Machine-learning estimates, not calculations

ML-estimated r2SCAN+rVV10 predicts that PdGe(101)/SrAu₂O₄(112) (remark: this method failed a lab check: work of separation) has a work of interfacial separation of 2.72 J m-2.

ML-estimated r2SCAN+rVV10 gives AlInP₂(001) [zincblende (100)]/cubic SrZrO₃(110) a work of interfacial separation of 0.78 J m-2.

ML-estimated r2SCAN+rVV10 gives Ti₃AlC(100)/NaHF₂(011̄2) (remark: this method failed a lab check: work of separation) a work of interfacial separation of 0.75 J m-2.

ML-estimated r2SCAN+rVV10 predicts that Ir(001) on a ZrSi₂(001) (C49 structure) substrate (remark: this method has passed no lab check, and failed one on pairs that react) has a work of separation (WoS) of 4.87 J m-2.

ML-estimated r2SCAN+rVV10 gives TmAu(110)/AgGaTe₂(101) (remark: this method failed a lab check: work of separation) a work of interfacial separation of 1.55 J m-2.

ML-estimated r2SCAN+rVV10 predicts that KAgO(110)/Lu₂WO₆(001) has a work of interfacial separation of 1.14 J m-2.

ML-estimated r2SCAN+rVV10 gives ThN(100)/LaTe(100) a work of interfacial separation of 1.01 J m-2.

ML-estimated r2SCAN+rVV10 predicts that I41/amd MoB(001) on Pm-3m LaSn3(110) has a work of interfacial separation of 2.07 J m-2.

ML-estimated r2SCAN+rVV10 predicts that TaN(112̄0) (P6̄m2)/Ni₃Si(111) has a work of interfacial separation of 3.87 J m-2.

ML-estimated r2SCAN+rVV10 gives AgMg(110) on a HfC(110) (rock salt structure) substrate (remark: this method has passed no lab check, and failed one on pairs that react) a work of separation (WoS) of 2.77 J m-2.

ML-estimated r2SCAN+rVV10 gives Immm Nb3B4(001) on Pm-3m Ca3BiN(100) (remark: this method failed a lab check: work of separation) a work of interfacial separation of 1.58 J m-2.

ML-estimated r2SCAN+rVV10 gives Cu₃NbSe₄(110)/ScF₃(110) a work of interfacial separation of 0.56 J m-2.

ML-estimated r2SCAN+rVV10 predicts that I-42m V3S(101) on P3221 SiO2(10-10) (remark: this method failed a lab check: work of separation) has a work of interfacial separation of 2.89 J m-2.

ML-estimated r2SCAN+rVV10 predicts that Pm-3m TmMg(100) on F-43m CdSe(100) (remark: this method failed a lab check: work of separation) has a work of interfacial separation of 2.51 J m-2.

ML-estimated r2SCAN+rVV10 predicts that Ta₅B₆(010)/AlP(110) (remark: this method failed a lab check: work of separation) has a work of interfacial separation of 2.55 J m-2.

ML-estimated r2SCAN+rVV10 gives Fd-3m MgSc2S4(100) on R-3 MnTiO3(01-12) a work of interfacial separation of 1.13 J m-2.